Predictions of a model fitted to DFT for possibly hypothetical materials (not simulated directly).

ML-r2SCAN+U run on orthorhombic O4 Sc1 U1 [Cmcm] finished: maximum spin moment within an atomic sphere = 0.9 Bohr magnetons
ML-r²SCAN run on tetragonal Al1 Mn1 Pd2 Sb1 W2 [I4/mmm] finished: maximum spin moment within an atomic sphere = 3.4 Bohr magnetons
ML-r2SCAN+U+rVV10 run on NiOsF6 [R-3] finished: maximum spin moment within an atomic sphere = 1.7 Bohr magnetons
ML-r²SCAN run on triclinic Ir6 Pd2 Ru1 [P-1] finished: maximum spin moment within an atomic sphere = 0.4 Bohr magnetons
ML-r²SCAN run on tetragonal Ga1 Ni2 Ti2 [P4/mbm] finished: maximum spin moment within an atomic sphere = 0.2 Bohr magnetons
ML-r²SCAN run on cubic C1 Co6 Mg2 [Fm-3m] finished: maximum spin moment within an atomic sphere = 1.5 Bohr magnetons
ML-r²SCAN run on hexagonal C2 Fe4 Ga1 Sn1 [P-6m2] finished: maximum spin moment within an atomic sphere = 2.1 Bohr magnetons
ML-r²SCAN run on MoGe3P5 [Cmme] finished: maximum spin moment within an atomic sphere = 0.7 Bohr magnetons
ML-r²SCAN run on tetragonal Cu2 Ga1 Hf2 Pd1 Pt2 [P4/nmm] finished: maximum spin moment within an atomic sphere = 0.2 Bohr magnetons
ML-r²SCAN run on tetragonal Cu1 In3 Sc4 [P4/mmm] finished: maximum spin moment within an atomic sphere = 0.3 Bohr magnetons
ML-r²SCAN run on tetragonal Au1 Co1 Ga1 Mn1 [I-4m2] finished: maximum spin moment within an atomic sphere = 3.8 Bohr magnetons
ML-r2SCAN+U run on triclinic Ca1 Fe4 Lu2 Mg2 O12 [P-1] finished: maximum spin moment within an atomic sphere = 4.0 Bohr magnetons
ML-r²SCAN run on tetragonal B6 Co1 Tb2 [I4/mcm] (remark: 4f moments left out) finished: maximum spin moment within an atomic sphere = 0.8 Bohr magnetons
ML-r²SCAN run on tetragonal Ni1 Pt4 Rh4 [I4/mmm] finished: maximum spin moment within an atomic sphere = 1.1 Bohr magnetons
ML-r²SCAN run on V8Fe8Ni7Ag [Cm] finished: maximum spin moment within an atomic sphere = 2.5 Bohr magnetons
ML-r2SCAN+U run on cubic Ba2 Ni1 O6 Ru1 [Fm-3m] finished: maximum spin moment within an atomic sphere = 1.6 Bohr magnetons
ML-r²SCAN run on monoclinic Mn2 Rh6 Sb1 [C2/m] finished: maximum spin moment within an atomic sphere = 3.8 Bohr magnetons
ML-r²SCAN run on trigonal Cu4 Li1 Rh1 Y16 [P3] finished: maximum spin moment within an atomic sphere = 0.1 Bohr magnetons
ML-r2SCAN+U run on triclinic Ge2 Mn1 O8 Sr1 Zn1 [P-1] finished: maximum spin moment within an atomic sphere = 2.6 Bohr magnetons
ML-r2SCAN+U run on monoclinic Ag2 Cu1 F6 Zn1 [P21/c] finished: maximum spin moment within an atomic sphere = 0.8 Bohr magnetons
ML-r²SCAN run on MnPd2Sc2 [C2/m] finished: maximum spin moment within an atomic sphere = 3.9 Bohr magnetons
ML-r²SCAN run on hexagonal Al3 Fe1 Y10 [P63/mmc] finished: maximum spin moment within an atomic sphere = 2.2 Bohr magnetons
ML-r²SCAN run on tetragonal Al2 Fe1 Ir2 Mo1 Zr2 [P-4m2] finished: maximum spin moment within an atomic sphere = 2.2 Bohr magnetons
ML-r²SCAN run on tetragonal Au1 Mg1 Nb3 Ru2 Sc3 [I4/mmm] finished: maximum spin moment within an atomic sphere = 0.3 Bohr magnetons